A fitted model's guesses for possibly hypothetical materials (not calculations)

ML-r2SCAN with HSE06 band edges run on Sr3W2O9 (space group R-3c), Sr vacancy, in the growth that favours it most (remark: further charges may be stable) finished: formation energy (E_F = E_g/2) = 1.51 eV
ML-r2SCAN with HSE06 band edges run on PtSi3As2 (space group P1), S on As's site, in the growth that favours it most (remark: further charges may be stable) finished: formation energy (E_F = E_g/2) = 0.63 eV
ML-r2SCAN with HSE06 band edges run on SrGaInS₄ (space group #125), Mg at the Sr position, growth conditions most conducive to defect formation (remark: further charges may be stable) finished: formation energy (E_F = E_g/2) = 0.99 eV
ML-r2SCAN with HSE06 band edges run on BBi₃O₆ (space group #38), Ni at the Bi position, growth conditions most conducive to defect formation (remark: further charges may be stable) finished: formation energy (E_F = E_g/2) = 1.33 eV
ML-r2SCAN+rVV10 with HSE06 band edges run on Sr₃As₄ (space group #43), Ge at the As position, growth conditions most conducive to defect formation (remark: further charges may be stable) finished: formation energy (E_F = E_g/2) = 1.00 eV
ML-r2SCAN with HSE06 band edges run on Cs₂BaTaAs₃O₁₂ (space group #149), antisite Ta on the Ba sublattice, growth conditions most conducive to defect formation (remark: further charges may be stable) finished: formation energy (E_F = E_g/2) = 3.02 eV
ML-r2SCAN with HSE06 band edges run on Zr2SiN4 (space group P21/c), As on Si's site, in the growth that favours it most (remark: further charges may be stable) finished: formation energy (E_F = E_g/2) = 1.35 eV
ML-r2SCAN with HSE06 band edges run on strontium metasilicate (SrSiO₃) (space group #2), F at the O position, growth conditions most conducive to defect formation (remark: further charges may be stable) finished: formation energy (E_F = E_g/2) = 0.40 eV
an ML model of the study of a defect (r2SCAN, against HSE06's band edges) run on Cu2ZnSiTe3S (space group Cm), Cr on Si's site (remark: further charges may be stable) finished: mid-gap defect formation energy in the most favourable chemical-potential limit = 1.04 eV
an ML model of the study of a defect (r2SCAN, against HSE06's band edges) run on SrO2 (space group I4/mmm), Na on Sr's site (remark: further charges may be stable) finished: mid-gap defect formation energy in the most favourable chemical-potential limit = -0.62 eV
ML-r2SCAN with HSE06 band edges run on Sr2InSbO6 (space group I4/m), Nb on Sb's site, in the growth that favours it most (remark: further charges may be stable) finished: formation energy (E_F = E_g/2) = 0.49 eV
ML-r2SCAN with HSE06 band edges run on ordered Mg₀.₅Hg₀.₅S (space group #26), native Mg interstitial, growth conditions most conducive to defect formation (remark: further charges may be stable) finished: formation energy (E_F = E_g/2) = 1.03 eV
ML-r2SCAN with HSE06 band edges run on SeOClF (space group #29), As at the Se position, growth conditions most conducive to defect formation (remark: further charges may be stable) finished: formation energy (E_F = E_g/2) = 1.16 eV
ML-r2SCAN with HSE06 band edges run on ZnAlS₂ (space group #122), S vacancy, growth conditions most conducive to defect formation (remark: further charges may be stable) finished: formation energy (E_F = E_g/2) = 2.08 eV
ML-r2SCAN with HSE06 band edges run on Ca11InP9 (space group Iba2), Ca vacancy, in the growth that favours it most (remark: further charges may be stable) finished: formation energy (E_F = E_g/2) = 1.36 eV
an ML model of the study of a defect (r2SCAN, against HSE06's band edges) run on germanium (Ge) (space group #227), Al substitutional (remark: further charges may be stable) finished: mid-gap defect formation energy in the most favourable chemical-potential limit = 0.15 eV